Machine-learning estimates, not calculations

ML-estimated HSE06 gives the As_O-F_i complex in rhombohedral LaAlO3 a neutral complex dissociation energy of 2.4 eV. ML-estimated HSE06 predicts that the O-on-N substitution and one As atom in place of a host N atom side by side in beta-Si3N4 has a charge-neutral pair binding energy of 0.53 eV. ML-HSE06 predicts that a C_O substitution paired with a Be interstitial in α-quartz SiO2 [P3221] has a pair binding energy (C_O(-2) + Be_i(0) → C_O–Be_i(-2)) of 1.14 eV. surrogate HSE06 gives an extra Ni atom between lattice sites paired with Ti on the Al sublattice at nearest-neighbour distance in wurtzite AlN a binding energy with the Fermi level at the valence band's top of -1.28 eV. ML-predicted HSE06 predicts that substitutional N on the O site next to substitutional Ba on the Mg site in periclase (MgO) has a binding energy of the pair in charge state -1 of -0.1 eV. ML-estimated HSE06 gives Hf on the Sc sublattice and interstitial O side by side in cubic Sc2O3 a binding energy (positive if they attract) (Fermi level at mid-gap) of 0.68 eV. ML-predicted HSE06 gives interstitial Be next to interstitial Cu in wurtzite GaN a binding energy at E_F = the conduction band's bottom of 1.92 eV. ML-predicted HSE06 predicts that the 1NN complex of one Li atom in place of a host Ga atom with the Ti-on-Ga substitution in cubic GaAs has a binding energy evaluated at the conduction band's bottom of 0.1 eV.